Estimated by a model fitted to DFT

We ran ML-estimated r2SCAN+rVV10 on a hexagonal Dy (101̄0)/cubic YZn (100) stack and found that its work of separation is 2.47 J/m².
We ran ML-estimated r2SCAN+rVV10 on an orthorhombic Y₃Ge₅ (011)/cubic PbTiO₃ (100) stack (remark: this method failed a lab check: work of separation) and found that its work of separation is 1.99 J/m².
We ran ML-estimated r2SCAN+rVV10 on F-43m CuCl(110) on Fm-3m Rb2Te(110) and found that its work of separation is 0.41 J/m².
We ran ML-estimated r2SCAN+rVV10 on a tetragonal V₅Si₃ (110)/hexagonal NbAu₂ (101̄0) stack and found that its work of separation is 4.56 J/m².
When P63/mmc TaS2(0001) on P63/mmc Os(10-11) is calculated with ML-estimated r2SCAN+rVV10, the work of separation is 2.14 J/m².
We ran ML-estimated r2SCAN+rVV10 on a cubic PbTe (100)/orthorhombic MgB₄ (101) stack and found that its work of separation is 1.4 J/m².
When an orthorhombic CoB (001)/orthorhombic TiGe₂ (010) stack is calculated with ML-estimated r2SCAN+rVV10, the work of separation is 3.33 J/m².
We ran ML-estimated r2SCAN+rVV10 on Fm-3m ZrO2(110) on P-31m BaSb2O6(10-12) and found that its work of separation is 1.96 J/m².
When a cubic TbZn (110)/tetragonal CuAlTe₂ (110) stack is calculated with ML-estimated r2SCAN+rVV10 (remark: this method failed a lab check: work of separation), the work of separation is 1.52 J/m².
We ran ML-estimated r2SCAN+rVV10 on the Ru (0001)/β-gallia-structured Ga₂O₃ (010) interface (remark: this method failed a lab check: a work of adhesion's change between two substrates) and found that its work of separation is 2.34 J/m².
We ran ML-estimated r2SCAN+rVV10 on a cubic TaN (100)/hexagonal Nb₂AlC (0001) stack and found that its work of separation is 3.88 J/m².
When a tetragonal ZrO₂ (101)/trigonal HfSe₂ (0001) stack is calculated with ML-estimated r2SCAN+rVV10, the work of separation is 0.48 J/m².
When a tetragonal FePt (001)/cubic RbGeI₃ (100) stack is calculated with ML-estimated r2SCAN+rVV10 (remark: this method failed a lab check: work of separation), the work of separation is 1.28 J/m².
We ran ML-estimated r2SCAN+rVV10 on Fm-3m Cu(110) on C2/c SnNb2O6(100) (remark: this method failed a lab check: work of separation) and found that its work of separation is 0.94 J/m².
We ran ML-estimated r2SCAN+rVV10 on a cubic NbN (100)/cubic YAg (110) stack and found that its work of separation is 2.13 J/m².
We ran ML-estimated r2SCAN+rVV10 on Pm-3m YMg(100) on I4/mmm Cs2HgO2(001) (remark: this method failed a lab check: work of separation) and found that its work of separation is 0.49 J/m².
When P63/mcm Y5Ge3(0001) on Fd-3m YNi2(111) is calculated with ML-estimated r2SCAN+rVV10, the work of separation is 3.26 J/m².
When I4/mcm CoSn2(110) on R-3c AlF3(01-12) is calculated with ML-estimated r2SCAN+rVV10 (remark: this method failed a lab check: work of separation), the work of separation is 0.41 J/m².
When an orthorhombic CaSO₄ (001)/trigonal La₂O₃ (0001) stack is calculated with ML-estimated r2SCAN+rVV10, the work of separation is 0.67 J/m².
When a cubic YN (100)/tetragonal RbAlF₄ (001) stack is calculated with ML-estimated r2SCAN+rVV10, the work of separation is 0.24 J/m².
We ran ML-estimated r2SCAN+rVV10 on a hexagonal Re (0001)/rhombohedral CuCrO₂ (11̄02) stack (remark: this method failed a lab check: work of separation) and found that its work of separation is 1.79 J/m².
We ran ML-estimated r2SCAN+rVV10 on an orthorhombic TiB (001)/cubic NiO (100) stack (remark: this method failed a lab check: work of separation) and found that its work of separation is 2.79 J/m².
When the Ni (001)/B₂O₃ (011̄1) interface is calculated with ML-estimated r2SCAN+rVV10 (remark: this method failed a lab check: a work of adhesion's change between two substrates), the work of separation is 0.64 J/m².
When a hexagonal Tb (101̄1)/tetragonal Ca₄P₂O (001) stack is calculated with ML-estimated r2SCAN+rVV10 (remark: this method failed a lab check: work of separation), the work of separation is 1.25 J/m².
We ran ML-estimated r2SCAN+rVV10 on a W (111) [Im3̄m]/orthorhombic ZnSb (001) stack (remark: this method failed a lab check: work of separation) and found that its work of separation is 2.74 J/m².
When a cubic Fe (111)/hexagonal Be (0001) stack is calculated with ML-estimated r2SCAN+rVV10, the work of separation is 4.1 J/m².
When a cubic NbC (100)/hexagonal Ni₃N (0001) stack is calculated with ML-estimated r2SCAN+rVV10, the work of separation is 3.47 J/m².
We ran ML-estimated r2SCAN+rVV10 on an orthorhombic Zr₂Se (010)/orthorhombic GeS (100) stack (remark: this method failed a lab check: work of separation) and found that its work of separation is 2.09 J/m².
We ran ML-estimated r2SCAN+rVV10 on the V (110)/MoSi₂ (101) interface (remark: this method has passed no lab check, and failed one on pairs that react) and found that its work of separation is 4.59 J/m².
We ran ML-estimated r2SCAN+rVV10 on an orthorhombic BiTi₈O₇ (010)/orthorhombic NiB (110) stack and found that its work of separation is 2.61 J/m².
We ran ML-estimated r2SCAN+rVV10 on the Co (0001)/Mo₅Si₃ (101) interface (remark: this method has passed no lab check, and failed one on pairs that react) and found that its work of separation is 4.1 J/m².
When a cubic HfRu (110)/orthorhombic PdSi (111) stack is calculated with ML-estimated r2SCAN+rVV10, the work of separation is 3.91 J/m².